Machine-learning estimates, not calculations

## Nb2O5(100) grown on Sb2TeSe2(0001)
surrogate r2SCAN+rVV10 results
work of separation W_sep: 0.31 J/m^2

## VB2(10-12) grown on TaRu(101)
surrogate r2SCAN+rVV10 results
work of separation W_sep: 4.47 J/m^2